Estimates from a network trained on simulations for known or invented materials (not calculations):

Calculations on Ag2ZnBiF7 (Imma) with ML-r²SCAN+U yield a m$_{dh}$* of 13.1 m0.

With ML-r²SCAN+rVV10, we obtain for ordered MgTe$_{0.5}$Se$_{0.5}$ (P3m1, #156) a m$_{dh}$* of 2.62 m0.

Calculations on CsCaErF$_{6}$ (Imma, #74) with ML-r²SCAN yield a m$_{dh}$* of 13.7 m0.

With ML-r²SCAN+rVV10, we obtain for TlSbS2 (C2/c) a m$_{dh}$* of 0.99 m0.

With ML-r²SCAN+U+rVV10, we obtain for LiMoCl$_{6}$ (P1, #1) a m$_{dh}$* of 5.8 m0.

Calculations on C$_{11}$H$_{16}$ClN$_{3}$O$_{6}$Se$_{2}$ (P-1, #2) with ML-r²SCAN+rVV10 yield a m$_{dh}$* of 8.9 m0.

Calculations on Bi(NO$_{3}$)$_{3}$ (P2$_{1}$/c, #14) with ML-r²SCAN+rVV10 yield a m$_{dh}$* of 9.0 m0.

Calculations on Fr2AgSrF6 (Fm-3m) with ML-r²SCAN yield a m$_{dh}$* of 6.0 m0.

Calculations on Cs$_{3}$Mg$_{3}$CdInSb$_{6}$ (P-1, #2) with ML-r²SCAN+rVV10 yield a m$_{dh}$* of 1.61 m0.

Calculations on CsAuCl$_{4}$ (C2/c, #15) with ML-r²SCAN+rVV10 yield a m$_{dh}$* of 8.5 m0.

With ML-r²SCAN, we obtain for CsCaYV$_{2}$GeO$_{6}$ (P-1, #2) a m$_{dh}$* of 4.1 m0.

Calculations on Sr$_{3}$MgGe$_{2}$ (Ibam, #72) with ML-r²SCAN yield a m$_{dh}$* of 0.95 m0.